Crystal, Space group, Method, Bulk modulus [GPa]
HgZnLuRb3Ge2P6, Cm, ML-r2SCAN, 35
C10H22O4SeSn2, P-1, ML-r2SCAN+rVV10, 9
InTl3Na6, P21/m, ML-r2SCAN, 20
Y2Co3, Cmce, ML-r2SCAN, 90
Sc2ZnAgC, P4/mmm, ML-r2SCAN, 109
AlPPdPt, P21/c, ML-r2SCAN, 157
TiBS2, C2/c, ML-r2SCAN+rVV10, 72
Pd3SnCu4Mg10, P4/mmm, ML-r2SCAN, 72
MnPt3Sr2, R-3m, ML-r2SCAN, 101
Os3Sr2Ge, Pmm2, ML-r2SCAN, 85
Mg3W, Fm-3m, ML-r2SCAN, 78
ScSbSe3, R3m, ML-r2SCAN, 35
SnH, P-3m1, ML-r2SCAN+rVV10, 19
FeCu2AsCl2F2, P4/mmm, ML-r2SCAN+U+rVV10, 38
Y20La3BaSi16, Pc, ML-r2SCAN, 67
AlPd2Mn2, Immm, ML-r2SCAN, 128